Pd(001) on top of KBr(001) by ML-r2SCAN+rVV10 (remark: this method failed a lab check) → work of separation 0.66 J/m2
zirconium hafnium oxynitride glass (Zr0.77Hf0.23O0.428N1.048) by ML-r2SCAN+rVV10 (remark: a learned potential made the glass) → E-modulus 155 GPa
ZnThN2 (P3m1) by ML-r2SCAN, without spin-orbit coupling, over all directions → electron effective mass 0.66 m₀
La0.5Y0.5ScO3/BaZrO3 (substrate: PbZrO3(001)) by an ML model of a dielectric-dependent hybrid with spin–orbit coupling (remark: this method failed a lab check) → conduction band discontinuity ΔE_c (positive if higher in BaZrO3) -1.16 eV
Pa-3 PtP2(110) on Pm-3m Ca3PN(110) by ML-r2SCAN+rVV10 (remark: this method failed a lab check) → work of separation 1.46 J/m2
GaSi on ZrO2, with 7 O/nm² at the interface by ML-r2SCAN (remark: a learned potential made the glass; this method failed a lab check) → effective work function (EWF) 4.03 eV
C8H6N2O5W (#2) by ML-r2SCAN+rVV10 → modulus of rigidity 7.6 GPa
W8Sn(301) surface (#139) by ML-r2SCAN → work function φ 4.79 eV
Hg0.125Cd0.875S0.6875Se0.25Te0.0625/In0.375Al0.625As (substrate: GaP0.25Sb0.75(110)) by ML-HSE06 with spin–orbit coupling (remark: this method failed a lab check) → conduction band discontinuity ΔE_c (positive if higher in In0.375Al0.625As) 0.70 eV
Pt(110) (Fm-3m) contact to ZrSiO4(100) (I41/amd), lattice match 3 by ML-r2SCAN+rVV10 with HSE06 band edges (remark: this method failed a lab check) → Schottky barrier height for electrons 2.75 eV
PdCoSi (#216) by ML-r2SCAN → modulus of rigidity 64 GPa
RbF(100) (Fm-3m)/Ca2Ta2O7(100) (Fd-3m) by ML-r2SCAN+rVV10 with HSE06 band edges → valence band discontinuity ΔE_v (positive if higher in RbF) -3.14 eV